Approximate values: calculated results with some random noise added.

Density functional theory with approximate DFT-HSE06 puts the pairing energy (E_F = E_v + E_g/2, positive = bound) for a H interstitial next to La substituting for Zr (Hᵢ–La(Zr)) in monoclinic zirconium oxide (P2₁/c) at 0.39 eV.
If approximate r2SCAN+rVV10 with HSE06 band edges is used for a boron nitride/copper tungsten sulfide heterobilayer, the resulting conduction band lineup (BN measured from Cu₂WS₄) is about 2.94 eV.
Estimated work of separation W_sep without relaxation for crystalline titanium carbide on top of a-HfSiO₄, with 2 interfacial O atoms per nm² (remark: a learned potential made the glass) (approximate DFT-r2SCAN): 2.35 J m⁻².
The value we adopt for the approximate DFT-r2SCAN pairing energy (F(O)⁺¹ + La(Zr)⁻¹ -> (F(O)-La(Zr))⁰, positive = bound) of F on O's site next to La on Zr's site in HfZrO4 (Pc, an ordered alloy) is about 0.44 eV.
For a system consisting of migration of the W interstitial in zinc-blende indium(III) phosphide (q=+1, unpaired electrons: 1) (remark: The search reached its limit of time before it had tried every likely hop, so a lower path is likelier than usual; If the spin changes on the way, to 3 unpaired electrons, the barrier in r2SCAN could be as low as 0.95 eV; If the spin changes on the way, to 3 unpaired electrons, the barrier in HSE06 could be as low as 0.78 eV), the approximate DFT-HSE06 three-dimensional migration energy is about 1.44 eV.
The predicted interfacial segregation energy (Ge bulk reference) for substitutional Tl on Ge or Si sites at the Ge/Si(001) interface (areal density 1.69 × 10¹⁴ cm⁻²), using approximate DFT-r2SCAN, is 0.1 eV.
In this work, the energy of the As-site substitutional defect in the first atomic layer on the Al₀.₂₅Ga₀.₇₅As side, relative to the primary interface site for Al₀.₂₅Ga₀.₇₅As on (001) GaAs with C substitution for As at the interface (areal density 1.56 × 10¹⁴ cm⁻²) at the approximate DFT-r2SCAN level is about 0.0 eV.
Approximate DFT-r2SCAN puts the highest saddle-point energy for solute jumps for N migration by the vacancy mechanism in Y3Al5O12 (Ia-3d, garnet, on O's site, paired with a vacancy of O, charge -1) (remark: At the highest saddle the closed shell isn't the lowest electronic state) at about 3.09 eV.
Approximate r2SCAN (VASP, relaxed) | the a-Ti₀.₅₀(Si,Ge)0.50/Si₀.₅Ge₀.₅ interface (sample 15) with B in a cavity of the amorphous film (site 1, no adjacent atoms) | segregation energy relative to the bulk | 0.7 eV
[approximate DFT-HSE06] The pairing energy (n-type limit, E_F = E_c, positive = bound) for Cd on Ga's site next to S on N's site in wurtzite GaN (P63mc) is about 0.4 eV.
Turning to single-layer palladium disulfide in contact with tantalum diselenide, the approximate r2SCAN+rVV10 ideal work of separation (unrelaxed) amounts to about 0.05 J m⁻².
